Estimates, from a fitted model

Columns: ML-estimated band gap [eV]; ML-estimated enthalpy of formation [eV/atom]; ML-estimated coefficient of linear thermal expansion [10⁻⁶ K⁻¹]
PbBi1.2Sc0.8Se4 (R-3m) is 0.52 -0.78 14.3
Al1 F21 Te3 is 6.32 -2.33 28.2
Ba3GeSb2Se8 (Pnma) is 1.12 -1.17 16.5
Li₀.₆₂Zn₀.₅Ge₁.₅Ga₀.₃₈N₃ is 3.39 -0.50 6.2
Mg₀.₄₇Cd₀.₅₃O is 3.56 -2.16 12.3
K₂TaAgS₃.₈Se₀.₂ is 2.68 -1.12 27.5
F3 O4 Sb1 Sn3 is 3.08 -1.96 18.4
Hg1 O4 Sn1 Sr1 is 3.00 -1.96 10.2
I2 O3 Sr2 Ti1 is 2.82 -2.81 19.2
Sr₀.₈₃Pb₀.₁₇Se is 2.26 -1.95 16.0
Gd₀.₆Cr₂.₄Se₄ is 0.83 -0.97 11.5
Cl3 K1 Ti1 is 2.00 -2.03 26.1
Ba0.92Ca0.08Mn2As2 is 0.79 -0.83 16.5
In₀.₂₂Ga₀.₇₈As is 1.12 -0.38 6.3
Sr₂As₀.₄₉Sb₁.₅₁S₅ is 1.77 -1.23 16.5
BaS₁.₉₄N₀.₀₆SeO₈ is 4.40 -1.78 21.8